Estimates for ideal, clean interfaces

Calculations on cubic Ge(100) grown on fluorite ThO2(111) with surrogate r2SCAN+rVV10 yield an ideal work of separation (W_sep) of 0.7 J m-2.